ML estimates for possibly hypothetical materials (not simulated directly):

Compound  Method  Spacing [Å]
Ir(001) on Si2N2O(110)  ML-r2SCAN+rVV10  1.85